β-AlGaO3/β-In0.25Ga1.75O3 on β-Al0.5Ga1.5O3(001) by an ML model of a dielectric-dependent hybrid+SOC (remark: this method failed a lab check) → ΔE_v (β-AlGaO3 relative to β-In0.25Ga1.75O3) -0.16 eV
LaGa0.25In0.75O3/KNbO3 interface, coherently strained to (001)-oriented SrTiO3 by an ML model of a dielectric-dependent hybrid+SOC (remark: this method failed a lab check) → ΔE_v (LaGa0.25In0.75O3 relative to KNbO3) 0.26 eV
K0.5Ag0.5NbO3/K0.5Na0.5TaO3 interface, coherently strained to (001)-oriented LaScO3 by an ML model of a dielectric-dependent hybrid+SOC (remark: this method failed a lab check) → ΔE_v (K0.5Ag0.5NbO3 relative to K0.5Na0.5TaO3) 0.37 eV
CaSnO3/La0.5Y0.5GaO3 on GdScO3(001) by an ML model of a dielectric-dependent hybrid+SOC (remark: this method failed a lab check) → ΔE_v (CaSnO3 relative to La0.5Y0.5GaO3) -0.70 eV
β-Al0.5Ga1.5O3/β-AlIn0.5Ga0.5O3 on β-Al0.5Ga1.5O3(001) by an ML model of a dielectric-dependent hybrid+SOC (remark: this method failed a lab check) → ΔE_v (β-Al0.5Ga1.5O3 relative to β-AlIn0.5Ga0.5O3) -0.10 eV
La0.5Bi0.5Al0.75Sc0.25O3/PbHfO3 interface, coherently strained to (001)-oriented YInO3 by an ML model of a dielectric-dependent hybrid+SOC (remark: this method failed a lab check) → ΔE_v (La0.5Bi0.5Al0.75Sc0.25O3 relative to PbHfO3) -0.57 eV
Ca0.5Pb0.5ZrO3/PbTiO3 on KTaO3(001) by an ML model of a dielectric-dependent hybrid+SOC (remark: this method failed a lab check) → ΔE_v (Ca0.5Pb0.5ZrO3 relative to PbTiO3) -0.03 eV
β-Al0.25In0.5Ga1.25O3/β-AlIn0.25Ga0.75O3 on β-Al1.25In0.25Ga0.5O3(010) by an ML model of a dielectric-dependent hybrid+SOC (remark: this method failed a lab check) → ΔE_v (β-Al0.25In0.5Ga1.25O3 relative to β-AlIn0.25Ga0.75O3) 0.26 eV